Approximate values from a learned model:

Calculations on PdP2S6 in I4mm with ML-r²SCAN+rVV10 yield an effective mass (holes) of 1.51 m_e.